Machine-learning estimates, not calculations

We ran ML-estimated r2SCAN+rVV10 on the trigonal Ag$_2$F(01$\bar{1}$1)/tetragonal TaMoN(001) interface and found that its ideal work of separation is 2.2 J/m^2.
When the orthorhombic NbB(010)/cubic Ta(111) interface is calculated with ML-estimated r2SCAN+rVV10, the ideal work of separation is 5 J/m^2.
When the cubic TaIr$_3$(110)/orthorhombic Y$_4$C$_5$(010) interface is calculated with ML-estimated r2SCAN+rVV10, the ideal work of separation is 4.3 J/m^2.
We ran ML-estimated r2SCAN+rVV10 on the hexagonal Pm(0001)/cubic SrMg(100) interface and found that its ideal work of separation is 1.5 J/m^2.
When the cubic Na$_2$O(110)/monoclinic Sr$_2$B$_2$O$_5$(001) interface is calculated with ML-estimated r2SCAN+rVV10, the ideal work of separation is 1.5 J/m^2.
We ran ML-estimated r2SCAN+rVV10 on Cmcm TiSi2(010) on Fm-3m Cu(111) and found that its ideal work of separation is 3.2 J/m^2.
When the cubic ThP(100)/rhombohedral PdCoO$_2$(01$\bar{1}$2) interface is calculated with ML-estimated r2SCAN+rVV10, the ideal work of separation is 2.4 J/m^2.
When the cubic SrMg(110)/cubic Ge(100) interface is calculated with ML-estimated r2SCAN+rVV10 (remark: this method failed a lab check: work of separation), the ideal work of separation is 2.1 J/m^2.